{"compound": "Y2GeO5(10-1) slab", "space_group": "C2/c", "method": "ML-RPBE", "RPBE adsorption energy of S [eV]": 0.90}
{"compound": "GaLiGe(001) slab", "space_group": "P4/nmm", "method": "ML-RPBE", "DFT-RPBE OH adsorption energy [eV]": -0.43}
{"compound": "Ca5Ga2Ge", "space_group": "I4/mcm", "system": "(112) surface", "method": "an ML model of the study of adsorption in HSE06 (starting from r2SCAN's structures)", "adsorption energy E_ads of CO calculated with the HSE06 hybrid functional [eV]": -1.46}
{"compound": "Y5Te7(12-1) slab", "space_group": "P-1", "method": "ML-RPBE", "DFT-RPBE OH adsorption energy [eV]": -1.21}